Calculated results with some random noise added

| formula | system | functional | E_bind for Fermi level at the host's own trapped hole's level (isolated defects minus complex) [eV] |
|---|---|---|---|
| m-HfO2 | Lu_Hf–F_O complex | approximate DFT-HSE06 | -0.32 |